Estimated by a model fitted to DFT

According to ML-predicted r²SCAN+rVV10, rhombohedral arsenic(0001) deposited on cubic silicon(111) (remark: this method failed a lab check: work of separation) has a work of separation of 1.38 J/m².

At the ML-predicted r²SCAN+rVV10 level, P-4m2 AlInP2(112) [zincblende (110)] on Pm-3m KMgF3(100) shows a work of separation of 0.61 J/m².

According to ML-predicted r²SCAN+rVV10, pyrite-type copper disulfide (100) deposited on fcc palladium(110) has a work of separation of 2.18 J/m².

According to ML-predicted r²SCAN+rVV10, P63/mmc Ta3AlC2(0001) on P63/mmc MoS2(0001) (remark: this method failed a lab check: work of separation) has a work of separation of 2.16 J/m².

According to ML-predicted r²SCAN+rVV10, I222 Ag2BaSnS4(010) on F-43m AlAs(111)B has a work of separation of 0.99 J/m².

According to ML-predicted r²SCAN+rVV10, rhodium(111) in contact with MnP-structured nickel monosilicide (011) (remark: this method has passed no lab check, and failed one on pairs that react) has a work of separation of 4.38 J/m².

According to ML-predicted r²SCAN+rVV10, monoclinic Nb$_2$Se(001) deposited on antifluorite diiridium phosphide (111) has a work of separation of 2.1 J/m².

At the ML-predicted r²SCAN+rVV10 level, tetragonal AlInAs$_2$(112) [zincblende (110)] deposited on cubic cadmium sulfide (110) shows a work of separation of 1.42 J/m².

At the ML-predicted r²SCAN+rVV10 level, tetragonal CoPt(100) deposited on β-PbF$_2$(111) (remark: this method failed a lab check: work of separation) shows a work of separation of 0.95 J/m².

According to ML-predicted r²SCAN+rVV10, titanium disilicide (010) (Fddd) deposited on cubic holmium monotelluride (100) has a work of separation of 1.5 J/m².

At the ML-predicted r²SCAN+rVV10 level, rhombohedral PdCoO$_2$(0001) deposited on orthorhombic bismuth trifluoride (101) (remark: this method failed a lab check: work of separation) shows a work of separation of 1.34 J/m².

At the ML-predicted r²SCAN+rVV10 level, R-3m Y2C(10-14) on P4/mmm TiAl(110) shows a work of separation of 1.99 J/m².